Estimated by a model fitted to DFT

ML-HSE06 gives Sr at a site normally held by Hf in the first coordination shell of Sn substituting for Hf in polar orthorhombic HfO2 a stabilization energy of the pair in Sn_Hf(0) + Sr_Hf(+1) → Sn_Hf–Sr_Hf(+1) of 0.37 eV.
ML-predicted r2SCAN gives Nb_Sc with a neighbouring V_Sc in the -2 charge state in Sc2O3 (bixbyite) a kinetic barrier to long-range diffusion of 3.23 eV.
ML-predicted HSE06 predicts that the nearest-neighbour configuration of Mg at a site normally held by Zr and Cd occupying one Zr site in baddeleyite (ZrO2) has a binding energy for all-neutral constituents of 0.96 eV.
ML-predicted HSE06 predicts that the Ca-on-Ga substitution immediately neighbouring Ni on the Ga sublattice in beta-Ga2O3 in C2/m (remark: shallow levels aren't counted) has a transition level above valence band (0/-1) of 1.55 eV.
ML-predicted HSE06 predicts that a single C atom replacing N immediately neighbouring one N atom in an interstitial position in wurtzite AlN (remark: shallow levels aren't counted) has a ε(+3/+2) − E_V of 0.46 eV.
ML-HSE06 gives a Sn atom occupying a Zn site paired with interstitial Zn in wurtzite ZnO a binding energy (attraction positive) for Sn_Zn(+2) + Zn_i(+2) → Sn_Zn–Zn_i(+4) of -1.9 eV.
ML-estimated HSE06 predicts that an interstitial vanadium atom paired with an interstitial H atom in elemental silicon-I has a complex binding energy (H(i)^0 + vanadium(i)^+ -> (H(i)–vanadium(i))^+, > 0 is attractive) of 1.86 eV.
estimated HSE06 predicts that an antimony vacancy next to a fluorine interstitial in GaSb-I (remark: shallow levels aren't counted) has a transition level above valence band (0/-2) of 0.67 eV.
ML-estimated HSE06 gives Ta migration by the interstitial mechanism in BAs in F-43m (zinc-blende, charge +3) a migration barrier of 2.58 eV.
surrogate HSE06 predicts that the nearest-neighbour configuration of the S_C substitutional defect and In substituting for C in C in Fd-3m has an energy released by the reaction In_C(-1) + S_C(+2) → In_C–S_C(+1) of 2.82 eV.
ML-estimated HSE06 predicts that an interstitial Be atom and Zn on the Ge sublattice side by side in α-quartz GeO2 has a binding energy with pair and constituents neutral of 8.32 eV.
ML-predicted HSE06 gives gallium in place of one oxygen atom beside a Cd_Si substitution in hafnon, HfSiO4 a binding energy evaluated at mid-gap of 1.89 eV.